triclinic Rh(SeO4)F (P-1) was studied in ML-r²SCAN+U, where its elastic tensor component C11 equals 111 GPa.
Li6PbZnGa4F24 (P312) was studied in ML-r²SCAN+rVV10 shifted to the HSE06 gap, where its direct absorption onset at α = 10 μm⁻¹ equals 6.15 eV.
Within ML-r²SCAN, RuZn4 (Im-3m) is found to have a color coordinate L* of 68.3.
Within ML-r²SCAN+rVV10, Sr3Fe2Sc2OY2 (I4/mmm) is found to have a cohesive energy of 4.08 eV/atom.